Estimates, from a fitted model

compound | ML-estimated average atomic volume [Å³]
Ga2Ni9Pd14 | 13.39
YBaCo3.4Fe0.6O7 | 13.41
S2Nb2O7 | 13.63
Ag1 Br8 In3 Rb2 | 34.1
Mo1 S12 Te3 Y2 | 24.3
Se1.344RuS0.576 | 16.56
Fe2 O5 Si1 | 10.78
Cl1 Ga1 La2 | 27.9
Sr7CuPt2O12 | 14.20
CrH12N4F8 | 8.65
B7 K9 Na3 Nd3 O21 (P2/c, No. 13) | 14.46
K2 O11 Si1 V2 Zn3 | 14.31
Al1 Ba1 Dy1 O6 Si1 | 12.75
Si5Co | 14.69
Ba2H6C4S4Cl | 16.83
Ru1 Si1 Y1 | 18.34
In3 Rh5 Sm1 | 17.50
Br1 H5 N1 O4 Pb1 Si5 | 15.43
Ba2 H2 Mn3 O16 P4 (P21/c, No. 14) | 12.47
Zn2Sb3H7C6O6 | 13.19
Cr4 Rh1 Zn17 | 14.45
Al1 Ba2 Cl12 Mn2 | 26.4
F2 Na1 O2 P1 (Pnma, No. 62) | 13.74
Ag6 Er1 Mo1 Sr2 | 23.1
AlBH3C5NBr8 | 22.0
Ba5 F22 Hf3 | 14.83
H8 Mn1 O8 Zr1 | 8.33
Pt2 S2 Y5 (Cmcm, No. 63) | 22.7
La3Sb3Si2Se8Br10 | 30.1
Nd1 O6 Pt2 | 12.80
Dy2 I7 Rb1 | 43.5
Cs1 P1 S4 Sr1 | 28.2